Every entry in this file is a machine-learned estimate of what the listed functional would return, not a calculated or measured result. Some random noise has been added.

For the interfacial segregation energy (energy at the preferred interface site, taking the semiconductor interior as zero) for Bi on a host lattice site at the Al/SiGe(001) interface (remark: an idealized interface), the surrogate r²SCAN value is -0.93 eV.
Applied to an extra S atom between lattice sites at the interface of Y on Si(111) (remark: an idealized interface), surrogate r²SCAN gives the dopant segregation energy (best interface site relative to the semiconductor interior, negative if the interface is preferred) as -7.9 eV.
The interface segregation energy (lowest-energy interface site minus semiconductor bulk site) that surrogate r²SCAN assigns to the Zn_Si substitutional defect at the NiGe/Si(001) interface (remark: an idealized interface) is about -1.05 eV.
With the surrogate r²SCAN functional, the interfacial dopant segregation energy for an interstitial Zn atom at the junction of a-Hf₀.₅Zr₀.₅O₁.₄₅N₀.₃₆ and Si(001) (remark: an idealized interface; a learned potential made the glass) works out to -1.8 eV.
If you need the bulk-to-interface transfer energy (dopant energy at the best interface site minus that in the semiconductor) for substitutional Zn at an interface site in the HfSn (relaxed from COD 2310242)/Si(001) stack (remark: an idealized interface), surrogate r²SCAN gives about -1.67 eV.
With exchange and correlation described by surrogate r²SCAN, the interface segregation energy for the C_Si substitutional defect where YPd₃ (relaxed from COD 1522384) meets Si(001) (remark: an idealized interface) is -0.67 eV.
If surrogate r²SCAN is used for a single S interstitial at the Si(001) face beneath a layer of Lu (hcp) (remark: an idealized interface), the resulting segregation energy (energy change on moving the dopant from inside the semiconductor to its most stable interface site) is about -5.24 eV.
Applied to B occupying one Si site where a-La₀.₆Sc₀.₄O₁.₅ meets SiGe(001) (remark: an idealized interface; a learned potential made the glass), surrogate r²SCAN gives the segregation energy per dopant atom as about -0.7 eV.
The surrogate r²SCAN prediction for the best-site segregation energy of a single Te atom replacing Ge where YGa₆ meets Ge(001) (remark: an idealized interface) is -1.1 eV.
Surrogate r²SCAN predicts the segregation energy (final minus initial energy as the dopant leaves the semiconductor interior for the best interface site) for Sn occupying one Si site at the ScIr/Si(110) interface (remark: an idealized interface) to be about -0.5 eV.
Q: What is the surrogate r²SCAN dopant segregation energy (best interface site relative to the semiconductor interior, negative if the interface is preferred) for substitutional In at the plane of contact between Cu and Si(111) (remark: an idealized interface)? A: -1.1 eV.
For In on a host lattice site located at the Si(001)/NiGe (MnP type) boundary (remark: an idealized interface), the surrogate r²SCAN solute segregation energy (energy with the dopant at its preferred interface site less that with it in the semiconductor) is -1.65 eV.
The segregation energy per dopant atom obtained with surrogate r²SCAN for Ga on a host lattice site located at the Ge(001)/NiSi boundary (remark: an idealized interface) is -0.6 eV.
Using surrogate r²SCAN, we find that the solute segregation energy (energy with the dopant at its preferred interface site less that with it in the semiconductor) for the Ti_i defect at the SiGe(001) face beneath a layer of a-ScTaO₄ (remark: an idealized interface; a learned potential made the glass) is about -3.7 eV.
For the segregation energy per dopant atom of a single B atom replacing Si at the interface of Mg₂La on Si(111) (remark: an idealized interface), surrogate r²SCAN yields -0.8 eV.
With exchange and correlation described by surrogate r²SCAN, the dopant segregation energy for an extra Sc atom between lattice sites at the plane of contact between a-ZrO₁.₇₁N₀.₁₉ and SiGe₃(001) (remark: an idealized interface; a learned potential made the glass) is -3.7 eV.
With exchange and correlation described by surrogate r²SCAN, the interface segregation energy for a substitutional Sn atom placed at the Cr₃Ga-on-Si(111) interface (remark: an idealized interface) is -0.6 eV.
